Within ML-r2SCAN, the (001) surface plane of orthorhombic LaCoC in Pmmm, no. 47 is found to have a WF of 2.11 eV.

The (10-11) surface plane of hexagonal Zr4SiC3 in P63/mmc, no. 194 was studied in ML-r2SCAN, where its specific surface energy equals 2.23 J/m2.

monoclinic Na2Y3Ho3Ge4O16F4 in P2/m, no. 10 was studied in ML-HSE06, where its heat of formation equals -3.00 eV/atom.

SmAgS2 in I41md was studied in ML-r2SCAN (remark: 4f levels left out), where its estimated band-gap energy equals 1.17 eV.

rhombohedral SmAlO3 (samarium aluminate) in R-3c, no. 167 was studied in ML-r2SCAN (remark: without LO-TO splitting), where its ω_max(Γ) equals 780 1/cm.

The (001) surface plane of monoclinic KGeO3SiH3 in P21/c, no. 14 (from the bulk band edges) was studied in ML-HSE06, where its ionisation energy equals 6.38 eV.

orthorhombic Sr2PtP3 in Fmmm, no. 69 was studied in ML-r2SCAN+rVV10, where its estimated band-gap energy equals 0.00 eV.

Within ML-r2SCAN with HSE06 band edges, NiAs2 on CdZnTe2(001) (remark: this method failed a lab check) is found to have a barrier height Φ_Bn of 0.89 eV.

rhombohedral Tb2Fe3Al in R-3m, no. 166 was studied in ML-r2SCAN, where its heat of formation equals -0.12 eV/atom.

Na3Sn5Cl3F10 in Cmcm was studied in ML-r2SCAN+rVV10, where its effective mass of electrons equals 0.85 m₀.

The (133) surface plane of orthorhombic Ti3MnNbCr in Fmmm, no. 69 was studied in ML-r2SCAN, where its WF equals 4.21 eV.

The (111) surface plane of monoclinic Si4Se9 in P21, no. 4 (from the bulk band edges) was studied in ML-HSE06, where its ionisation energy equals 6.32 eV.

the interface of β-AlGaO3 with β-Al0.25In0.25Ga1.5O3 on a (010) β-Al0.25Ga1.75O3 substrate was studied in an ML model of a dielectric-dependent hybrid + SOC (remark: this method failed a lab check), where its conduction band discontinuity ΔE_c (positive if higher in β-Al0.25In0.25Ga1.5O3) equals -1.13 eV.

Within ML-r2SCAN, monoclinic TiCrSi11Ni2O29 in C2, no. 5 is found to have a heat of formation of -2.74 eV/atom.

AgTaO3 in Pnma was studied in ML-HSE06+D3, where its estimated band-gap energy equals 3.23 eV.

Within ML-r2SCAN+rVV10 with HSE06 band edges, a tetragonal TaAs (103)/cubic Na2Se (111) stack (remark: this method failed a lab check) is found to have a barrier height Φ_Bn of 1.85 eV.

monoclinic AgSiBO4 in Cc, no. 9 was studied in ML-r2SCAN, where its shear modulus G equals 61 GPa.

Within ML-r2SCAN+rVV10 with HSE06 band edges, Pnma GdScO3(100) on Pmc21 AlGaN2(100) [wurtzite (11-20)] (remark: 4f levels left out) is found to have a valence band discontinuity ΔE_v (positive if higher in GdScO3) of -1.29 eV.

Within ML-PBEsol, rhombohedral Ti2CO in R-3m, no. 166 is found to have a K_0 of 244 GPa.

hexagonal Gd3CuSnTe7 in P63, no. 173 was studied in ML-r2SCAN, where its effective mass of electrons equals 0.60 m₀.

orthorhombic Ba2Rh2O5 in Pnma, no. 62 was studied in ML-r2SCAN, where its ε_inf equals 6.81.

Within ML-r2SCAN with hybrid band edges, an amorphous Dy0.6P0.4O1.16N0.5 gate dielectric on 4H-SiC (remark: a learned potential made the glass; this method failed a lab check; 4f levels left out) is found to have a conduction band discontinuity ΔE_c (positive if higher in Dy0.6P0.4O1.16N0.5) of 1.48 eV.

Within ML-r2SCAN, the (011) surface plane of orthorhombic Sr2Ir2Cu in Immm, no. 71 is found to have a specific surface energy of 0.98 J/m2.

a-Hf0.36Se0.64 was studied in ML-r2SCAN+rVV10 (remark: a learned potential made the glass), where its formation energy per atom (E_form) equals -1.46 eV/atom.

rhombohedral YScO3 (yttrium scandate) in R-3c, no. 167 was studied in ML-HSE06, where its estimated band-gap energy equals 6.04 eV.

the interface of GaP with AlxGa1−xAs (x = 0.875) on a (001) In0.375Ga0.625P substrate was studied in ML-HSE06 + SOC (remark: this method failed a lab check), where its conduction band discontinuity ΔE_c (positive if higher in Al0.875Ga0.125As) equals 0.04 eV.

Within ML-r2SCAN, a neutral oxygen-site vacancy in rhombohedral Pb6Rh5O15 in R32, no. 155 (O-rich) is found to have an energy of formation of 1.79 eV.

Ba7HfGa7Ni9 in Pnma was studied in ML-r2SCAN, where its heat of formation equals -0.35 eV/atom.

Within ML-r2SCAN+rVV10, the (10-2) surface plane of monoclinic La2RuGa in P21/m, no. 11 is found to have a WF of 2.78 eV.

The (010) surface of CuSn2O5 in Cmcm was studied in ML-r2SCAN, where its specific surface energy equals 0.92 J/m2.

a-As0.05Sb0.09S0.86 was studied in ML-HSE06 (remark: a learned potential made the glass), where its estimated band gap (tail states excluded) equals 2.61 eV.

Within ML-r2SCAN, the (0001) surface of Hf3Mo2Si3 in P63/mcm is found to have a specific surface energy of 2.26 J/m2.